Estimated by a model fitted to DFT

1. cubic cadmium telluride (F$\bar{4}$3m), diffusion of interstitial germanium, zinc-blende, neutral charge state: ML-predicted r2SCAN meta-GGA migration barrier 0.56 eV
2. trigonal lanthana (P$\bar{3}$m1), diffusion of interstitial palladium, hexagonal, 3+ charge state: ML-r2SCAN meta-GGA migration barrier 1.7 eV